Estimates for ideal, clean interfaces

We ran ML-predicted r2SCAN+rVV10 on Fm-3m Th (100) covered by Pm-3n Mo3Ge (100) and found that its work of separation W_sep is 3.5 J/m2. We ran ML-predicted r2SCAN+rVV10 on Fm-3m K2SnCl6 (110) covered by Pna21 BeSiN2 (010) and found that its work of separation W_sep is 0.5 J/m2. When Fm-3m BaS (100) covered by Pnma BaCl2 (001) is calculated with ML-predicted r2SCAN+rVV10, the work of separation W_sep is 0.5 J/m2. We ran ML-predicted r2SCAN+rVV10 on Pm-3m Sc3InN (111) covered by Fd-3m YRh2 (111) and found that its work of separation W_sep is 3.2 J/m2. When Os (0001) deposited on TiC (001) is calculated with ML-predicted r2SCAN+rVV10 (remark: this method has passed no lab check, and failed one on pairs that react), the work of separation W_sep is 3.7 J/m2. We ran ML-predicted r2SCAN+rVV10 on R-3c Ba3W2O9 (01-12) covered by C2/m BiSe2 (100) and found that its work of separation W_sep is 0.4 J/m2. When Fm-3m LiBr (100) covered by P-6m2 WC (11-20) is calculated with ML-predicted r2SCAN+rVV10 (remark: this method failed a lab check: work of separation), the work of separation W_sep is 0.7 J/m2. When Pnnm FeSe2 (101) covered by Fd-3m LaMg2 (110) is calculated with ML-predicted r2SCAN+rVV10 (remark: this method failed a lab check: work of separation), the work of separation W_sep is 2.1 J/m2. When Cmce LaOS (110) covered by Pm-3n Mo3Si (111) is calculated with ML-predicted r2SCAN+rVV10 (remark: this method failed a lab check: work of separation), the work of separation W_sep is 2.1 J/m2. When I4/mcm CoSn2(110) on I4/mmm Pt2Si(101) is calculated with ML-predicted r2SCAN+rVV10, the work of separation W_sep is 2.1 J/m2. When I-42d CuBS2 (110) covered by P-62m Pd2Si (10-10) is calculated with ML-predicted r2SCAN+rVV10 (remark: this method failed a lab check: work of separation), the work of separation W_sep is 1.1 J/m2. When Pnnm CaCl2 (100) covered by Im-3m W (110) is calculated with ML-predicted r2SCAN+rVV10 (remark: this method failed a lab check: work of separation), the work of separation W_sep is 0.7 J/m2. We ran ML-predicted r2SCAN+rVV10 on P-3m1 SnS2(0001) on I-42d CuGaS2(110) and found that its work of separation W_sep is 0.2 J/m2. When P-6m2 MoC (11-20) covered by Pm-3m BaNbO3 (111) is calculated with ML-predicted r2SCAN+rVV10, the work of separation W_sep is 3.8 J/m2. When Pnma Sr3GeO (100) covered by Pm-3m BaMoO3 (110) is calculated with ML-predicted r2SCAN+rVV10 (remark: this method failed a lab check: work of separation), the work of separation W_sep is 1 J/m2. When Pnnm RuSb2 (110) covered by P42/mnm IrO2 (100) is calculated with ML-predicted r2SCAN+rVV10 (remark: this method failed a lab check: work of separation), the work of separation W_sep is 2.6 J/m2. When R-3m NaYS2 (10-14) covered by Ibam SiSe2 (110) is calculated with ML-predicted r2SCAN+rVV10, the work of separation W_sep is 0.2 J/m2. We ran ML-predicted r2SCAN+rVV10 on I4/mmm HfH2 (101) covered by F-43m NiMnSb (100) and found that its work of separation W_sep is 2.6 J/m2. When P63/mmc Pt2Si3 (0001) covered by P6/mmm YCo5 (10-10) is calculated with ML-predicted r2SCAN+rVV10, the work of separation W_sep is 4.1 J/m2. We ran ML-predicted r2SCAN+rVV10 on Pm-3m ThRh3(100) on R-3m Ba2NF(10-14) (remark: this method failed a lab check: work of separation) and found that its work of separation W_sep is 2.3 J/m2. When Pm-3m TbZn (100) covered by I4/mcm Ta5Si3 (110) is calculated with ML-predicted r2SCAN+rVV10, the work of separation W_sep is 3.6 J/m2. When I-42d CdSnAs2 (100) covered by Fd-3m ZnRh2O4 (100) is calculated with ML-predicted r2SCAN+rVV10, the work of separation W_sep is 1.9 J/m2. When Au(111) on Sn-ended Ti2SnC(0001) (211 MAX structure) is calculated with ML-predicted r2SCAN+rVV10 (remark: this method has passed no lab check, and failed one on pairs that react), the work of separation W_sep is 1.7 J/m2. When I41/a CaWO4 (001) covered by P4/nmm SnO (001) is calculated with ML-predicted r2SCAN+rVV10, the work of separation W_sep is 0.5 J/m2.